{"compound": "Sb solute in Cu at 750 K", "method": "ML-r2SCAN meta-GGA", "ΔG_seg at grain boundaries [eV]": -0.71}
{"compound": "KTa0.75Nb0.25O3/Ba0.5Pb0.5TiO3 heterostructure, strained to KTaO3 (001)", "method": "an ML model of a dielectric-dependent hybrid+SOC", "remark": "this method failed a lab check", "ΔEv (KTa0.75Nb0.25O3 relative to Ba0.5Pb0.5TiO3) [eV]": -0.89}